Approximate values from a learned model.

Y0.5Bi0.5GaO3/CaZrO3 heterostructure grown on Ba0.5Pb0.5SnO3(001) / an ML model of a dielectric-dependent hybrid+SOC (remark: this method failed a lab check) / valence-band offset (Y0.5Bi0.5GaO3 minus CaZrO3): 1.14 eV
Ti (P63/mmc), isolated Rh solute atom / ML-r2SCAN meta-GGA / ΔH_sol (elemental solute reference): -0.89 eV
Cd(OLi)2·Li2O (P31c) / ML-r2SCAN meta-GGA / ion-clamped dielectric constant (r²SCAN): 3.36
orthorhombic ScGe2(010)/cubic ZnS(100), lattice match 2 / ML-r2SCAN+rVV10 with HSE06 band edges (remark: this method failed a lab check) / Ec − EF at the interface: 1.29 eV
(116)-oriented LaCu2In2 surface (I4/mmm) / ML-r2SCAN meta-GGA / energy of adsorption of CH3 (r²SCAN meta-GGA): 0.42 eV
TaPd2/Si(110) stack / ML-r2SCAN meta-GGA / specific interface energy γi: -0.05 J/m2
SrZrPd6 (P4/mmm) / ML-r2SCAN meta-GGA / incompressibility: 127 GPa
film of Sr(111) on scheelite-type SrMoO4(112) / ML-r2SCAN+rVV10 with HSE06 band edges / Ec − EF at the interface: 0.46 eV